Estimates for ideal, clean interfaces

Task: estimate the estimated r2SCAN+rVV10 result for a Pnnm CrB4 (101)/Fm-3m Co2MnGe (110) junction.
Answer: W_sep 3.85 J m⁻²

Q: What does estimated r2SCAN+rVV10 give for a Cmcm YSi (010)/P-1 CaGe2O5 (100) junction (remark: this method failed a lab check: work of separation)?
A: The W_sep is 2.36 J m⁻².

Task: estimate the estimated r2SCAN+rVV10 result for a F-43m BeS (111)B/R-3m RbYS2 (0001) junction.
Answer: W_sep 0.28 J m⁻²

Q: What does estimated r2SCAN+rVV10 give for P-3m1 SiTe2(0001) on Fm-3m Na2S(110) (remark: this method failed a lab check: work of separation)?
A: The W_sep is 0.29 J m⁻².

Q: What does estimated r2SCAN+rVV10 give for an Im-3m Fe (100)/C2/m Ni3Sn4 (001) junction?
A: The W_sep is 3.78 J m⁻².

Task: estimate the estimated r2SCAN+rVV10 result for Fm-3m LaH2(111) on Fm-3m Pt(111).
Answer: W_sep 3.85 J m⁻²

Task: estimate the estimated r2SCAN+rVV10 result for a P4/mmm NbIr (101)/I-42m Ag2BaGeS4 (001) junction (remark: this method failed a lab check: work of separation).
Answer: W_sep 2.04 J m⁻²

Task: estimate the estimated r2SCAN+rVV10 result for an Im-3m Na (100)/Fm-3m YSb (100) junction.
Answer: W_sep 0.61 J m⁻²

Q: What does estimated r2SCAN+rVV10 give for an I4/mmm Ba4As2O (101)/Pnma SrCaSi (100) junction?
A: The W_sep is 1.08 J m⁻².

Q: What does estimated r2SCAN+rVV10 give for an I4/mmm La2BiO2 (103)/I4/mmm MoSi2 (001) junction?
A: The W_sep is 1.47 J m⁻².

Task: estimate the estimated r2SCAN+rVV10 result for a P6_3/mmc Hf3Al3C5 (0001)/P-3m1 NiTe2 (0001) junction.
Answer: W_sep 1.78 J m⁻²

Task: estimate the estimated r2SCAN+rVV10 result for a P2_1/m HfTe3 (001)/P-3m1 Co2AlSi2 (01-11) junction.
Answer: W_sep 0.95 J m⁻²

Q: What does estimated r2SCAN+rVV10 give for a Pca2_1 PtGeSe (010)/P4/nmm SnO (001) junction?
A: The W_sep is 0.32 J m⁻².

Task: estimate the estimated r2SCAN+rVV10 result for an I-42m V3S (101)/P6_3/m LaBr3 (10-10) junction (remark: this method failed a lab check: work of separation).
Answer: W_sep 0.7 J m⁻²

Q: What does estimated r2SCAN+rVV10 give for the ZnO (11−20) (wurtzite type)–Au (001) interface (remark: this method failed a lab check: a work of adhesion's change between two substrates)?
A: The W_sep is 1.14 J m⁻².

Q: What does estimated r2SCAN+rVV10 give for Pm-3m LaAlO3(110) on Ia-3 Ho2O3(110)?
A: The W_sep is 1.89 J m⁻².

Q: What does estimated r2SCAN+rVV10 give for a Fd-3m Si (110)/Fm-3m NaCl (110) junction?
A: The W_sep is 0.62 J m⁻².

Task: estimate the estimated r2SCAN+rVV10 result for the Mo2N (001) (anti-anatase type)–Mg (0001) interface (remark: this method has passed no lab check, and failed one on pairs that react).
Answer: W_sep 2.43 J m⁻²

Task: estimate the estimated r2SCAN+rVV10 result for a Fm-3m VN (100)/I4/mcm Co2B (110) junction.
Answer: W_sep 3.49 J m⁻²

Task: estimate the estimated r2SCAN+rVV10 result for Pm-3m Ni3Si(100) on P-62m Pt2Ge(10-11).
Answer: W_sep 3.96 J m⁻²

Task: estimate the estimated r2SCAN+rVV10 result for a Fd-3m Si (100)/I-43m Ca4Al6O13 (100) junction.
Answer: W_sep 1.11 J m⁻²

Task: estimate the estimated r2SCAN+rVV10 result for a P-42_1c Pd4Se (100)/R-3m CaCN2 (11-20) junction (remark: this method failed a lab check: work of separation).
Answer: W_sep 1.05 J m⁻²

Task: estimate the estimated r2SCAN+rVV10 result for a Pm-3m ScRh3 (100)/P-3m1 Mg3Sb2 (0001) junction (remark: this method failed a lab check: work of separation).
Answer: W_sep 2.95 J m⁻²

Task: estimate the estimated r2SCAN+rVV10 result for Pnma Sr2Si(010) on C2/c Y2SiO5(11-1).
Answer: W_sep 1.46 J m⁻²